Estimated by a model fitted to DFT

With ML-r2SCAN+rVV10, we obtain for a film of rhombohedral Bi2GeTe4(0001) on scheelite-type CaWO4(001) a work of separation (WoS) of 0.26 J m⁻². With ML-r2SCAN+rVV10, we obtain for Cmcm ScGe(010) on P63/mcm Zr5Si3(10-10) a work of separation (WoS) of 2.68 J m⁻². With ML-r2SCAN+rVV10, we obtain for a film of orthorhombic CuSe2(010) on rhombohedral KBrO3(11-20) (remark: this method failed a lab check: work of separation) a work of separation (WoS) of 0.26 J m⁻². Calculations on a film of tetragonal SnO2(110) on orthorhombic Na2PtO2(010) with ML-r2SCAN+rVV10 yield a work of separation (WoS) of 1.07 J m⁻².